compound  symmetry  system  functional  remark  result
Ba2LaCr2TaO8  No. 148  -  ML-r2SCAN+U and HSE06  -  clamped-ion dielectric permittivity ε(∞) 5.04
Mg2CuGe2  C2/m  -  ML-r2SCAN meta-GGA  -  formation energy per atom -0.13 eV per atom
glassy Si0.45Al0.36Na0.19O1.535  -  -  ML-r2SCAN meta-GGA  a learned potential made the glass  static k value 5.73
Li4V2O7  No. 164  (0001) slab  ML-r2SCAN meta-GGA  -  ionisation energy 6.67 eV
Ti4Pt3N2O11  No. 2  -  ML-r2SCAN+rVV10  -  shear modulus G 73 GPa
ScGa2AlO6  No. 33  -  ML-r2SCAN meta-GGA  -  K0 184 GPa
TlAg2RhBr6  No. 148  -  ML-r2SCAN+rVV10  -  formation energy per atom -0.53 eV per atom
As(01-12)/single-layer phosphorene  -  -  ML-r2SCAN+rVV10 with HSE06 band edges  this method failed a lab check  electron injection barrier 0.61 eV
C3H7CdNO6  No. 33  (3 1 0) slab  ML-r2SCAN+rVV10  -  γ_surf 0.42 J m-2
Mg2GeSiN4  No. 31  Cl_i  an ML model of the study of a defect (r2SCAN, against HSE06's band edges, with one trapped carrier's self-interaction removed)  further charges may be stable  E_f(defect) at EF = (EV + EC)/2 for the most favorable chemical potentials 7.08 eV
melt-quenched amorphous Au0.63Ta0.23Mo0.08Sr0.06  -  -  ML-r2SCAN meta-GGA  a learned potential made the glass  mass density (ρ) 14.57 g cm⁻³
Hf2ScMn5Ni  No. 11  -  ML-r2SCAN meta-GGA  -  K0 89 GPa
NiTe2/single-layer GeS  -  -  ML-r2SCAN+rVV10 with HSE06 band edges  this method failed a lab check  electron injection barrier 1.35 eV
PbTiO3/La0.5Bi0.5InO3 interface, (001) orientation, at the in-plane lattice constant of PbZr0.75Ti0.25O3  -  -  an ML model of a dielectric-dependent hybrid + spin-orbit coupling  this method failed a lab check  electron barrier from PbTiO3 into La0.5Bi0.5InO3 1.32 eV
CsTmCdSe3  No. 63  -  ML-r2SCAN+rVV10  without LO-TO splitting  top zone-centre optical mode 212 cm-1
NASICON-type NaHf2(AsO4)3  -  Si_As  ML-r2SCAN with HSE06 band edges  further charges may be stable  charge-state transition level (0/1-) referenced to the VBM 1.68 eV